Approximate values: calculated results with some random noise added.

The approximate r2SCAN+rVV10 result for the work of adhesion W$_{adh}$ for rigid separation of the Al(111)/InSe monolayer contact is about 0.21 J/m2.
The predicted CBO (Al$_{0.5}$Ga$_{0.5}$N − Al$_{0.375}$Ga$_{0.625}$N) for the Al$_{0.375}$Ga$_{0.625}$N/Al$_{0.5}$Ga$_{0.5}$N heterojunction grown on GaN(0001), using approximate HSE06+SOC, is 0.34 eV.
In this work, the lowest energy found at a separation of 4.37 Å relative to the nearest-neighbor pair (charge state -1) for B on Al's site next to Ca on Al's site in wurtzite AlN (P63mc) at the approximate r2SCAN meta-GGA level is about 0.42 eV.
The approximate r2SCAN meta-GGA prediction for the bulk-to-interface segregation energy ΔE$_{seg}$ (In$_{0.5}$Ga$_{0.5}$As bulk reference) of substitutional Te on the As or P site at the In$_{0.5}$Ga$_{0.5}$As/InP(001) heterointerface (1.43×10¹⁴ per cm²) is 0.12 eV.
The approximate HSE06+SOC result for the change in electron Schottky barrier height of the As-on-Si defect in atomic layer 3 (site 1, next to 4 Si atoms) of the Si/amorphous Co$_{0.50}$Si$_{0.50}$ junction, sample 2 is about -0.98 eV.
Here the complex binding energy (F$_{N}^{0}$ + F$_{N}^{0}$ -> (F$_{N}$-F$_{N}$)$^{0}$, isolated defects minus complex) for a F–F defect pair (FN–FN) in gallium nitride GaN is given by approximate r2SCAN meta-GGA as about 1.60 eV.
The highest saddle-point energy for solute jumps for N migration by the vacancy mechanism in GaAs (F-43m, zinc-blende, on As's site, paired with a vacancy of As, charge +1), according to approximate HSE06 hybrid DFT, is 2.38 eV.
With exchange and correlation described by approximate HSE06 hybrid DFT, the metastable E$_{CBM}$ - E(+/0) for a Mg–vacancy defect pair (MgHf–VO) in ferroelectric orthorhombic HfO$_{2}$ is 5.21 eV.
Applied to He migration by the interstitial mechanism in GeO2 (P3121, α-quartz, charge 0), approximate HSE06 hybrid DFT gives the migration barrier E$_{m}$ in the [0 0 1] direction as 0.24 eV.
Density functional theory with approximate HSE06 hybrid DFT puts the metastable E$_{CBM}$ - E(4+/3+) for C on O's site next to Mg on Ga's site in beta-Ga2O3 (C2/m) (remark: the host may rearrange around C_O–Mg_Ga(+3)) at 2.15 eV.
[approximate r2SCAN meta-GGA] The migration barrier E$_{m}$ in the [0 0 1] direction for Si interstitial migration in rutile GeO$_{2}$ (charge state +2) (remark: At the lowest form or the saddle a carrier is only weakly bound, and spreads over much of the supercell) is 2.33 eV.
For the CBO (NaYS$_{2}$ − BaSnO$_{3}$) of the NaYS$_{2}$(10-14)/BaSnO$_{3}$(100) heterojunction, approximate r2SCAN+rVV10 with HSE06 band edges yields about 2.1 eV.
We report the approximate r2SCAN+rVV10 ideal work of separation for Ir(111) deposited on YF$_{3}$(010) (remark: this method failed a lab check: a work of adhesion's change between two substrates) as 0.3 J/m2.
Going by approximate r2SCAN meta-GGA, the migration barrier E$_{m}$ in the [0 0 1] direction for Si interstitial migration in β-Ga$_{2}$O$_{3}$ (charge state +4) (remark: In r2SCAN a form with the displaced host atom further from the guest, or the host further rearranged, lies up to 0.2 eV below the lowest compact form) should be about 1.6 eV.
